# Predictions of a model fitted to DFT for known or invented materials (not simulated directly)

Calculations on amorphous Sc0.54Al0.46O1.5 with ML-r²SCAN+rVV10 (remark: a learned potential made the glass) yield a per-atom formation energy of -3.53 eV/atom. Calculations on amorphous Sb9Te62P29 with ML-r²SCAN+rVV10 (remark: a learned potential made the glass) yield a per-atom formation energy of 0.13 eV/atom. Calculations on amorphous Sb10Ge5S64Se21 with ML-r²SCAN+rVV10 (remark: a learned potential made the glass) yield a per-atom formation energy of 0.00 eV/atom. With ML-r²SCAN+rVV10, we obtain for amorphous Ag23S40Te37 (remark: a learned potential made the glass) a per-atom formation energy of 0.08 eV/atom. Calculations on amorphous In0.53Ga0.35Sn0.12O1.56 with ML-r²SCAN+rVV10 (remark: a learned potential made the glass) yield a per-atom formation energy of -1.85 eV/atom. Calculations on amorphous Ta2O5-Al2O3 (42 mol% Al2O3, balance Ta2O5) with ML-r²SCAN+rVV10 (remark: a learned potential made the glass) yield a per-atom formation energy of -3.09 eV/atom. Calculations on amorphous Sn67Mg22Ga11 oxide with ML-r²SCAN+rVV10 (remark: a learned potential made the glass) yield a per-atom formation energy of -1.98 eV/atom. With ML-r²SCAN+rVV10, we obtain for amorphous Al2O3-P2O5-TiO2 (32.1 mol% P2O5 and 16.5 mol% TiO2, balance Al2O3) (remark: a learned potential made the glass) a per-atom formation energy of -2.95 eV/atom. Calculations on amorphous Si0.65Al0.27B0.08OxNy (N/(N+O) = 0.22) with ML-r²SCAN+rVV10 (remark: a learned potential made the glass) yield a per-atom formation energy of -2.49 eV/atom. With ML-r2SCAN meta-GGA, we obtain for amorphous Fe79N21 (remark: a learned potential made the glass) a per-atom formation energy of 0.05 eV/atom. With ML-r²SCAN+rVV10, we obtain for amorphous C93Fe4N3 (ρ = 3.268 g/cm³) (remark: a learned potential made the glass) a per-atom formation energy of 0.57 eV/atom. With ML-r²SCAN+rVV10, we obtain for amorphous TeO2-ZnO-HfO2 (31 mol% ZnO and 11 mol% HfO2, balance TeO2) (remark: a learned potential made the glass) a per-atom formation energy of -1.55 eV/atom. Calculations on amorphous HfO2-B2O3 (27.4 mol% B2O3, balance HfO2) with ML-r²SCAN+rVV10 (remark: a learned potential made the glass) yield a per-atom formation energy of -3.27 eV/atom. Calculations on amorphous SiO2-Na2O-B2O3 (24.8 mol% Na2O and 5.9 mol% B2O3, balance SiO2) with ML-r²SCAN+rVV10 (remark: a learned potential made the glass) yield a per-atom formation energy of -2.73 eV/atom. Calculations on amorphous Sb4Te84Ti12 with ML-r²SCAN+rVV10 (remark: a learned potential made the glass) yield a per-atom formation energy of -0.06 eV/atom. Calculations on amorphous BaO-In2O3-TiO2 (21.2 mol% In2O3 and 10.9 mol% TiO2, balance BaO) with ML-r²SCAN+rVV10 (remark: a learned potential made the glass) yield a per-atom formation energy of -2.60 eV/atom.